Neural-network predictions (not simulated directly):

Compound & Symmetry & Case & Functional & Remark & Result \\
\hline
IrTe$_2$/1L-ZrSe$_2$ & - & - & ML-r2SCAN+rVV10 with HSE06 band edges & this method failed a lab check & Schottky barrier Φ$_n$ 0.26 eV \\
NaTaO$_3$/Ag$_{0.5}$K$_{0.5}$TaO$_3$ heterojunction, pseudomorphic on BaTiO$_3$(001) & - & - & an ML model of a dielectric-dependent hybrid + SOC & this method failed a lab check & electron barrier from NaTaO$_3$ into K$_{0.5}$Ag$_{0.5}$TaO$_3$ -0.23 eV \\
Na$_6$Sn$_{10}$Te$_5$PbSe$_9$ & P$\bar{4}$3m & - & ML-r2SCAN+rVV10 & - & static k value 40.9 \\
Cu$_2$MoO$_4$ & P4$_1$22 & at T = 300 K & ML-r2SCAN+U & - & phonon thermal conductivity of the isotopically pure crystal 1.59 W/m·K \\
Fm-3m ZrB12(100) on I-42m NiSi3P4(102) & - & - & ML-r2SCAN+rVV10 & this method failed a lab check & W$_{sep}$ 2.13 J/m2 \\
NbMnSi & P$\bar{6}$2m & neutral Nb vacancy, Nb-rich limit & ML-r²SCAN & - & E$_{form}$ 3.31 eV \\
Sr4Al6O13 & I-43m & - & ML-HSE & - & formation energy from the elements -3.12 eV/atom \\
NaTlBr$_4$ & P2$_1$/c & (001) surface & ML-r2SCAN+rVV10 & - & γ$_{surf}$ 0.14 J/m2 \\